# Output of a DFT surrogate for real and hypothetical materials (not calculations)

ML-r2SCAN+rVV10 with HSE06 band edges predicts that F-43m GaP(110) on R-3m NaScO2(10-14) has a valence band offset (GaP relative to NaScO₂) of 2.06 eV.
ML-r2SCAN+rVV10 with HSE06 band edges gives a cubic copper(I) chloride (110)/cubic silver chloride (110) junction a valence band offset (CuCl relative to AgCl) of 0.88 eV.
ML-r²SCAN gives La3Sb on amorphous Al2O3 with 7 O/nm² between them (remark: a learned potential made the glass) a W_sep (unrelaxed) of 2.95 J/m2.
ML-r2SCAN+rVV10 gives a titanium nitride (001)/hafnium oxide (1̄11) (baddeleyite type) stack (remark: this method failed a lab check) a W_sep of 1.26 J/m2.
ML-r²SCAN predicts that aluminum phosphide (110) contacted by TiRh₃ has an energy per unit interface area of 0.16 J/m2.
ML-r2SCAN+rVV10 gives TiAuGa (R3m) a bulk modulus B of 136 GPa.
ML-r2SCAN+rVV10 gives a titanium ditelluride contact to single-layer tin diselenide a Wad (unrelaxed) of 0.25 J/m2.
ML-r²SCAN gives La₁₅Mn₄Fe₃Bi₂Sb₉ (P4/mmm) a G-modulus of 31.2 GPa.
ML-r2SCAN with HSE06's shift predicts that a-Y₂O₃-SiO₂-P₂O₅ (34.4 mol% Y₂O₃ and 21.9 mol% P₂O₅, balance SiO₂) (remark: a learned potential made the glass; this method failed a lab check) has an estimated optical band gap Eg from the Tauc plot of 6.62 eV.
ML-r2SCAN+rVV10 with HSE06 band edges predicts that an orthorhombic potassium sulfate (010)/tetragonal NdSF(001) junction (remark: 4f levels left out) has a valence band offset (K₂SO₄ relative to NdSF) of -2.23 eV.
ML-r2SCAN+rVV10 with HSE06 band edges gives a palladium(111) contact to single-layer h-BN (remark: this method failed a lab check) a Schottky barrier Φn of 3.26 eV.
ML-r²SCAN gives a-Ga₃₄Ag₃₄Te₃₂ (remark: a learned potential made the glass) a static relative permittivity of 22.3.
ML-r²SCAN gives Ba₂Pr₂Ti₂CrNi (P321) an electrical resistivity at 300 K of 130 μΩ-cm.
ML-RPBE gives the (113) surface of Y₂AgAu₆ (C2/m) an OH adsorption energy (RPBE) of -0.89 eV.
ML-r²SCAN gives CaCuO₂ (Cmcm) (at T = 300 K) an isotope-pure lattice thermal conductivity (LTC) of 7.9 W m-1 K-1.
ML-r²SCAN predicts that Ti₄CaBi₂ (I4/mcm) has a bulk modulus B of 64 GPa.